Estimates, from a fitted model

# ML-estimated band gap [eV]; ML-estimated thermal conductivity [W/(cm K)]; ML-estimated static dielectric constant ε_s
P0.92As0.08 (#166), 0.76, 0.062, 14
Eu2TeO6, 3.07, 0.054, 14
ScCa2Ta0.03Sb0.97O6, 3.78, 0.043, 19
Na0.5K0.5Ag2PS4, 2.88, 0.0041, 9
Co0.92Fe0.08LaO2.992, 0.50, 0.041, 24
Al3CuK2Se6, 2.58, 0.008, 8
SrGa2SiSe6, 2.79, 0.0068, 13
Y5Mo2Se12, 0.78, 0.014, 17
Sr3BeInSiP5, 1.65, 0.019, 15
InGa3Cl12, 5.03, 0.011, 4.6
Ca(SmO2)2, 5.16, 0.022, 22
Ag2LaYSb2S9, 1.55, 0.0066, 23
SnSrS3, 1.68, 0.010, 17
InCuSe1.42S0.58, 1.10, 0.033, 12
BaAg2Se2, 1.63, 0.0064, 14
Ti0.7Ge0.3O2, 3.15, 0.055, 46